Neural-network predictions (not first-principles results).

Within ML-DFT-r2SCAN, As3Co15Ni6Pd5Y3 in P3 is found to have a plasma frequency of 2.52 eV. La8STe4Zn3 in R-3m was studied in ML-r2SCAN+rVV10, where its plasma frequency equals 1.93 eV.